Formula	Symmetry	System	Functional	Upper cut-off frequency enclosing 90% of the integrated spectral thermal conductivity κ(ω) [cm-1]
TiHf₂N₄	Cmcm, No. 63	temperature: 300 K	ML-DFT (r2SCAN)	273